Output of a DFT surrogate for possibly hypothetical materials (not calculations):

Calculations on CaZn2NSi (No. 119) with ML-r²SCAN yield a ħω_p of 4.61 eV.
Calculations on Sc3Ru2Cu (No. 65) with ML-r²SCAN yield a ħω_p of 4.62 eV.
Calculations on Ag2NiTe4 (No. 74) with ML-r²SCAN yield a ħω_p of 3.52 eV.
Calculations on Cu8GaAl2 (No. 12) with ML-r²SCAN yield a ħω_p of 7.73 eV.
With ML-r²SCAN, we obtain for Ac16Al2Ga11Pd2 (P3m1) a ħω_p of 1.51 eV.
Calculations on LiSrGe2 (Pnma) with ML-r²SCAN yield a ħω_p of 2.96 eV.
With ML-r²SCAN, we obtain for CaFeAl11 (No. 12) a ħω_p of 4.35 eV.
Calculations on La2Pd3CuZn4 (No. 115) with ML-r²SCAN yield a ħω_p of 4.47 eV.
With ML-r²SCAN, we obtain for MgAuInGa (No. 160) a ħω_p of 6.64 eV.
Calculations on Y2Al3Co6Ge4 (No. 59) with ML-r²SCAN yield a ħω_p of 2.39 eV.
Calculations on Au2Ir (No. 62) with ML-r²SCAN yield a ħω_p of 4.40 eV.
With ML-r²SCAN, we obtain for MnFe2Ru (No. 216) a ħω_p of 4.16 eV.
With ML-r²SCAN, we obtain for Y3Mg3IrCuAg (P-6) a ħω_p of 3.46 eV.
Calculations on SrPtSnSi (No. 71) with ML-r²SCAN yield a ħω_p of 4.17 eV.
With ML-r2SCAN+rVV10, we obtain for Ba2Ca2RuN2 (No. 62) a ħω_p of 1.89 eV.
Calculations on Sc3VN4 (No. 65) with ML-r²SCAN yield a ħω_p of 2.10 eV.
Calculations on Dy2Ru3Ge5 (No. 72) with ML-r²SCAN yield a ħω_p of 1.40 eV.
Calculations on La10V2Zn3Si15Ru20 (No. 156) with ML-r²SCAN yield a ħω_p of 2.01 eV.
With ML-r²SCAN, we obtain for LaPdPtAl (No. 187) a ħω_p of 4.69 eV.
With ML-r²SCAN, we obtain for BeGeSn (I4/mmm) a ħω_p of 6.64 eV.
Calculations on MgFePdPt (F-43m) with ML-r²SCAN yield a ħω_p of 5.87 eV.
Calculations on Ca2Ni3CuAs4 (No. 115) with ML-r²SCAN yield a ħω_p of 3.94 eV.
Calculations on Si14FeRh (No. 123) with ML-r²SCAN yield a ħω_p of 2.81 eV.
With ML-r²SCAN, we obtain for Sr2CaPdO6 (No. 161) a ħω_p of 0.90 eV.